Estimates for ideal, clean interfaces

I4̄2d AgAlTe₂(101) on top of F4̄3m GaP(110) / ML-estimated r²SCAN+rVV10 / work of separation per unit area 0.53 J/m²
Nb(110)/LaAlO₃(112̄0) (rhombohedral perovskite type) interface / ML-estimated r²SCAN+rVV10 (remark: this method failed a lab check: a work of adhesion's change between two substrates) / interface separation energy 1.96 J/m²
P6₃/mmc CrSb(0001) on top of Pnnm CrB₄(001) / ML-estimated r²SCAN+rVV10 / work of separation per unit area 3.06 J/m²
P6₃/mmc RhTe(101̄0) on top of I4̄2d MgSiAs₂(101) / ML-estimated r²SCAN+rVV10 (remark: this method failed a lab check: work of separation) / work of separation per unit area 0.93 J/m²
Fm3̄m NiSi₂(111) on top of Pm3̄m YAg(111) / ML-estimated r²SCAN+rVV10 / work of separation per unit area 2.52 J/m²
I4/mmm Ba₂ZrO₄(110) on top of P2₁/c As₂S₃(010) / ML-estimated r²SCAN+rVV10 / work of separation per unit area 0.55 J/m²
Pm-3m Ti3AlN(110) on Fm-3m Al(110) / ML-estimated r²SCAN+rVV10 / work of separation per unit area 4.51 J/m²
Fm3̄m Pt(110) on top of Pnma P₂O₅(100) / ML-estimated r²SCAN+rVV10 (remark: this method failed a lab check: work of separation) / work of separation per unit area 0.43 J/m²